compound & symmetry & system & theory & remark & result \\
\hline
Ag$_{3}$FrS$_{4}$Zr & P$\bar{4}$3m, no. 215 & - & ML-HSE & - & estimated band gap 2.6 eV \\
Au$_{3}$BiSe$_{3}$ & Cm, no. 8 & - & ML-HSE & - & electronic permittivity 11 \\
CdHgTe$_{2}$ & Cmmm, no. 65 & - & ML-r2SCAN+rVV10 & - & formation energy -0.3 eV/atom \\
Cs2HgSnS4 & P2/c & (12-3) surface & ML-r²SCAN & - & ionization potential 4.9 eV \\
Cd2(SO4)(OH)2 & C2/c & Li on Cd's site, in the growth that favours it most & ML-r2SCAN with HSE06 band edges & further charges may be stable & formation energy with Fermi level in mid gap 1.1 eV \\
Ca8Nb7SbO24(O2)4 & P1 & Ni on Nb's site & ML-DD-RSH-CAM & further charges may be stable & transition level above valence band (+1/0) 1.2 eV \\
Ba2SrF6 & I4/mmm & (102) surface, from the bulk band edges & ML-r²SCAN & - & ionization potential 7.8 eV \\
Dy$_{2}$K$_{3}$O$_{6}$Sc & C2/m, no. 12 & Dy–Sc antisite pair, charge: 0 & ML-r2SCAN+rVV10 & - & energy to exchange two nearby atoms 0.2 eV \\
monolayer MoSe2 on TiS2 & - & - & ML-r2SCAN+rVV10 with HSE06 band edges & this method failed a lab check & electron barrier 1.7 eV \\
MgRhZn10 & Pmmm & - & ML-r²SCAN & - & shear modulus 47 GPa \\
Fe2TaSe4 & C2/m & - & ML-GGA-PBEsol & - & resistivity at 300 K 178 μΩ cm \\
Ge$_{4}$Ni$_{2}$PdTh$_{4}$ & C2/m, no. 12 & - & ML-r²SCAN & - & estimated band gap 0.0 eV \\